Output of a DFT surrogate for known or invented materials (not first-principles results):

Within ML-r²SCAN+rVV10, monoclinic RbCdAuS2 in P2/c is found to have a valence-band separation E_v1 − E_v2 of 0.27 eV.
Within ML-r²SCAN+rVV10, monoclinic C12H12Cl2O4S2 in C2/c is found to have a valence-band separation E_v1 − E_v2 of 0.01 eV.
Within ML-r2SCAN meta-GGA, RbBe2(AlO3)F2 in R-3c is found to have a valence-band separation E_v1 − E_v2 of 0.00 eV.
monoclinic Cu10Hg3Be2Sn5S20 in C2 was studied in ML-r2SCAN meta-GGA, where its valence-band separation E_v1 − E_v2 equals 0.00 eV.
Within ML-r2SCAN meta-GGA, monoclinic TiGe23N32 in C2/m is found to have a valence-band separation E_v1 − E_v2 of 0.01 eV.
monoclinic gadolinium(III) telluride (Gd2Te3) in P2 was studied in ML-r²SCAN+rVV10, where its valence-band separation E_v1 − E_v2 equals 0.09 eV.
orthorhombic PHS2 in Pna21 was studied in ML-r²SCAN+rVV10, where its valence-band separation E_v1 − E_v2 equals 0.00 eV.
Within ML-r2SCAN meta-GGA, monoclinic SrPoO3 in P21/m is found to have a valence-band separation E_v1 − E_v2 of 0.48 eV.
orthorhombic Bi3ScS6 in Pnnm was studied in ML-r2SCAN meta-GGA, where its valence-band separation E_v1 − E_v2 equals 0.00 eV.
Within ML-r2SCAN meta-GGA, monoclinic FrRbHfO3 in C2/c is found to have a valence-band separation E_v1 − E_v2 of 0.06 eV.
Within ML-r²SCAN+rVV10, MgPdCl3F3 in R-3 is found to have a valence-band separation E_v1 − E_v2 of 0.01 eV.
Within ML-r²SCAN+rVV10, tetragonal AgNa2PSe4 in P-421c is found to have a valence-band separation E_v1 − E_v2 of 0.19 eV.